CoSi2/AlGaAs2 (110) interface by ML-DFT-r2SCAN → interfacial energy γ 1.5 J m-2
Cr/Ge (111) interface by ML-DFT-r2SCAN → interfacial energy γ 1.3 J m-2
Zr5Si3 on 3C-SiC(110) by ML-DFT-r2SCAN → interfacial energy γ 2.1 J m-2
Zr2Ni/β-Ga2O3 (001) interface by ML-DFT-r2SCAN → interfacial energy γ -3.8 J m-2
Y2C/AlN (000-1) interface by ML-DFT-r2SCAN → interfacial energy γ 0.9 J m-2
Rh3Se8/CdSe (10-10) interface by ML-DFT-r2SCAN → interfacial energy γ 0.7 J m-2
PdSn3/AlGaN2 (10-10) interface by ML-DFT-r2SCAN → interfacial energy γ 1.6 J m-2
ZrIr3/ZnS (110) interface by ML-DFT-r2SCAN → interfacial energy γ 0.7 J m-2
TiP/ZnTe (001) interface by ML-DFT-r2SCAN → interfacial energy γ 1.1 J m-2
TaNi2/AlGaAs2 (001) interface by ML-DFT-r2SCAN → interfacial energy γ 1.1 J m-2
YSn3/c-BN (001) interface by ML-DFT-r2SCAN → interfacial energy γ 3.2 J m-2
Zr3Ga2/H-terminated diamond (111) interface by ML-DFT-r2SCAN → interfacial energy γ 0.6 J m-2